ML estimates for materials that may not exist (not calculations).

ML-r²SCAN run on Mn4AsGe (P4/nmm), (111) face finished: E_surf = 1.00 J m⁻²
ML-r²SCAN run on LaErO3 (Pnma), (121) surface finished: E_surf = 1.20 J m⁻²